Estimated by a model fitted to DFT

Calculations on the Se_Si substitutional defect in the first coordination shell of Ca on the Si sublattice in 4H-SiC with ML-predicted HSE06 (remark: shallow levels aren't counted) yield a transition level above valence band (+2/+1) of 0.21 eV.